{"formula": "HfH₂ on top of AlN(10-10)", "xc": "ML-r²SCAN with HSE06 band edges", "remark": "this method failed a lab check", "electron injection barrier [eV]": 2.29}
{"formula": "Si-terminated La₂SiO₅(010) covered by Rh(111)", "xc": "ML-r²SCAN+rVV10 with HSE06 band edges", "electron injection barrier [eV]": 2.69}
{"formula": "O₃Pt₂", "sg": "R-3, rhombohedral", "xc": "ML-r²SCAN and r²SCAN+rVV10", "high-frequency dielectric constant": 15.2}
{"formula": "CuO₆Ta₂", "sg": "P2₁/c, monoclinic", "case": "neutral V_{Ta}, in the tantalum-rich limit", "xc": "ML-r²SCAN", "formation energy [eV]": 14.52}
{"formula": "Al₂P₄Sr₃", "sg": "C2/c, monoclinic", "xc": "ML-r²SCAN+rVV10", "mh [mₑ]": 0.54}
{"formula": "InAuF6", "sg": "R-3", "xc": "ML-r²SCAN+U", "electron effective mass [mₑ]": 7.1}
{"formula": "Y3Pd on amorphous SiO2", "xc": "ML-r²SCAN", "remark": "a learned potential made the glass", "W_sep (unrelaxed) [J/m2]": 3.27}
{"formula": "Al₂Ge₂Sr₃", "sg": "Immm, orthorhombic", "case": "pair of Al_Ge and Ge_Al antisite defects, charge: 0", "xc": "ML-r²SCAN", "E_f (close antisite pair) [eV]": 0.61}
{"formula": "Ag₂Sn₂Sr", "sg": "I4/mmm, tetragonal", "case": "(001) surface", "xc": "ML-r²SCAN", "vacuum work function [eV]": 3.76}
{"formula": "CuTe on top of GaN(10-10)", "xc": "ML-r²SCAN", "γ_int [J/m2]": 1.57}
{"formula": "ReB₂(11−20) covered by Mo(110)", "xc": "ML-r²SCAN+rVV10", "remark": "this method failed a lab check", "W_sep [J/m2]": 5.67}
{"formula": "HfSi₂", "sg": "Fddd, orthorhombic", "case": "(131) surface", "xc": "ML-RPBE", "DFT-RPBE adsorption energy E_ads of N [eV]": -1.10}
{"formula": "amorphous Ge49Mg43Hf8 oxide", "xc": "ML-r²SCAN", "remark": "a learned potential made the glass", "DC dielectric constant": 10.0}
{"formula": "amorphous Ga17Si10Se48Te25", "xc": "ML-HSE", "remark": "a learned potential made the glass", "estimated electronic band gap ignoring tail states [eV]": 1.78}
{"formula": "Be₂S₂₀Si₉", "sg": "I-42m, tetragonal", "case": "temperature: 300", "xc": "ML-r²SCAN", "average lattice thermal conductivity κL at 300 K without isotope scattering (Boltzmann transport equation, r2SCAN) [W/(m K)]": 2.69}
{"formula": "C₃Ga₅Hf₁₆Tl₂", "sg": "P2/m, monoclinic", "case": "pair of Hf_Ga and Ga_Hf antisite defects, charge: 0", "xc": "ML-r²SCAN", "E_f (close antisite pair) [eV]": 2.52}
{"formula": "Li₃Nb₂O₆Ta", "sg": "P-6m2, hexagonal", "xc": "ML-r²SCAN", "B0 [GPa]": 166}
{"formula": "N₄O₂RaSrW₂", "sg": "I4/mmm, tetragonal", "xc": "ML-r²SCANh", "high-frequency dielectric constant": 7.29}
{"formula": "Ba₄O₈RhSb", "sg": "Pmm2, orthorhombic", "xc": "ML-r²SCAN", "electronic part of the relative permittivity at the r²SCAN level": 4.70}
{"formula": "BiS₇Sb₅Te₂", "sg": "Pnma, orthorhombic", "xc": "ML-r²SCAN+rVV10", "electron effective mass [mₑ]": 0.38}
{"formula": "GaIMg₁₄", "sg": "P-6m2, hexagonal", "xc": "ML-r²SCAN", "bare plasma frequency ωpl [eV]": 4.92}
{"formula": "BeN₄Si₂Zn", "sg": "I-4, tetragonal", "case": "Li_{Zn}", "xc": "ML-HSE", "remark": "further charges may be stable", "(0/−) level relative to the valence band maximum [eV]": 0.74}
{"formula": "LaSc₂Se₄Si", "sg": "P-3m1, trigonal", "xc": "ML-HSE", "estimated band gap [eV]": 0.66}
{"formula": "Li₃NbO₄", "sg": "I-42m, tetragonal", "xc": "ML-r²SCAN+U", "modulus of rigidity [GPa]": 32.7}
{"formula": "Ca₂HfSb₄Si", "sg": "P2/m, monoclinic", "xc": "ML-HSE", "estimated band gap [eV]": 0.00}
{"formula": "AlAs₁₋ₓSbₓ (x = 0.1875)/InₓGa₁₋ₓP (x = 0.875) interface, coherently strained to (001)-oriented InP", "xc": "ML-HSE06 with spin–orbit coupling", "remark": "this method failed a lab check", "band offset VBM(first layer) − VBM(second layer) [eV]": 0.22}
{"formula": "In₂Ni₂S₁₄Sm₃Tm₃", "sg": "C2, monoclinic", "case": "temperature: 300 K", "xc": "ML-r²SCAN", "lattice thermal conductivity without isotope scattering [W/(m K)]": 1.30}
{"formula": "BaAl7Fe7O23", "sg": "Pccm", "xc": "ML-r²SCAN", "remark": "without LO-TO splitting", "highest phonon wavenumber at q = 0 (without LO–TO splitting) [cm^-1]": 819}
{"formula": "O₄PY", "sg": "I4₁/amd, tetragonal", "case": "Cl_{O}, in the growth limit that most favours this defect", "xc": "ML-r²SCAN with HSE06 band edges", "remark": "further charges may be stable", "formation energy (EF = Eg/2) [eV]": 3.02}
{"formula": "Al(100)/Sc₂O₃(100) junction, coincidence cell 2", "xc": "ML-r²SCAN+rVV10", "remark": "this method failed a lab check", "W_sep [J/m2]": 1.26}
{"formula": "Zr6TiFe9Ru2", "sg": "I-43m", "xc": "ML-r²SCAN", "estimated band gap [eV]": 0.00}
{"formula": "TiRu(100)/CaTiO₃(001)", "xc": "ML-r²SCAN+rVV10 with HSE06 band edges", "remark": "this method failed a lab check", "electron injection barrier [eV]": 0.28}